# Predictions of a model fitted to DFT for real and hypothetical materials (not first-principles results)

- triclinic C$_{24}$H$_{40}$Se$_{2}$ [P$\bar{1}$]: ML-r2SCAN+rVV10 effective hole mass 7 m_e
- KNaPuCl6 [P-31c]: ML-r2SCAN+rVV10 effective hole mass 16 m_e
- monoclinic LiGeO$_{5}$As [C2/c]: ML-r2SCAN effective hole mass 2.9 m_e
- LaCrMoO6 [P-31c]: ML-r2SCAN+U effective hole mass 5 m_e
- orthorhombic PuK$_{2}$O$_{4}$ [Pnma]: ML-r2SCAN effective hole mass 9 m_e
- rhombohedral Mn$_{4}$AuBr$_{8}$ [R$\bar{3}$m]: ML-r2SCAN+U+rVV10 effective hole mass 2.1 m_e
- monoclinic Cd$_{3}$TlBr$_{7}$ [C2/m]: ML-r2SCAN+rVV10 effective hole mass 1.6 m_e
- KNi(SCN)3 [P21/c]: ML-r2SCAN effective hole mass 4 m_e